| formula | symmetry | system | theory | remark | result |
|---|---|---|---|---|---|
| CrMnB | C2/m, monoclinic | - | ML-GGA-PBEsol | - | energy of formation -0.42 eV/atom |
| RbTiF4 | P-1, triclinic | - | ML-r2SCAN and HSE06 | - | electronic permittivity 2.17 |
| KNaTiS3 | Cmcm, orthorhombic | - | ML-HSE06+D3 | - | estimated band gap 2.15 eV |
| a-Ga–Ge–Te–S (21 at.% Ga, 24 at.% Ge, 18 at.% Te and 37 at.% S) | - | - | ML-HSE | a learned potential made the glass | estimated gap without tail states 2.01 eV |
| Ca4SnTe5 | P-3m1, trigonal | (0001) surface, from the bulk band edges | ML-HSE | - | ionization energy 4.63 eV |
| β-In0.5Al1.5O3/β-AlGa0.75In0.25O3 heterojunction on β-Ga2O3(010) | - | - | an ML model of a dielectric-dependent hybrid + SOC | this method failed a lab check | hole barrier from the first layer into the second -0.16 eV |
| Al2O3(11−20) (corundum type) with a Pt3Sn(111) overlayer | - | - | ML-r2SCAN+rVV10 | this method failed a lab check | work of separation 1.10 J/m² |
| tetragonal CuGaS2(110) covered by cubic ScS(100) | - | - | ML-r2SCAN+rVV10 with HSE06 band edges | this method failed a lab check | electron barrier 0.95 eV |
| Ga0.5In0.5As/AlP heterojunction on InP(001) | - | - | ML-HSE06 + SOC | this method failed a lab check | electron barrier from the first layer into the second 0.23 eV |
| I41/amd BaCu2O2(101) on R-3m NaYS2(10-14) | - | - | ML-r2SCAN+rVV10 with HSE06 band edges | - | valence offset (film less substrate) 0.24 eV |
| lanthanum scandium borate | R32, rhombohedral | - | ML-r2SCAN+U and HSE06 | - | static permittivity 14.6 |
| LaY2ScTe6 | R3, rhombohedral | - | ML-r2SCAN+rVV10 | - | energy of formation -1.61 eV/atom |
| a-C:H (11 at.% H, 2.649 g/cc) | - | - | ML-r2SCAN+rVV10 | a learned potential made the glass | Young's modulus 466 GPa |
| Al0.0625Ga0.9375As0.1875Sb0.8125/Al0.1875Ga0.8125As0.75Sb0.25 heterojunction on AlAs(001) | - | - | ML-HSE06 + SOC | this method failed a lab check | electron barrier from the first layer into the second -0.03 eV |
| AlBO3 | R-3c | - | ML-r2SCAN, quasi-harmonic to first order | - | mean linear thermal expansion at 300 K by r2SCAN 5.3 10⁻⁶/K |
| Cu2BeSiTe4 | Pc, monoclinic | H(i) | an ML model of the study of a defect (r2SCAN, against HSE06's band edges) | further charges may be stable | defect's formation energy in mid-gap, under the growth that favours it 1.45 eV |